Calculated results with some random noise added

monoclinic HfO2 in P21/c, Si on Hf's site next to Sr on Hf's site by approximate HSE => binding energy (positive if they attract) (Fermi level at mid-gap) 0.77 eV
c-Si, phosphorus-carbon pair (P_Si–C_Si) by approximate HSE => binding energy (positive if they attract) (C_Si(0) + P_Si(+1) → C_Si–P_Si(+1)) -0.58 eV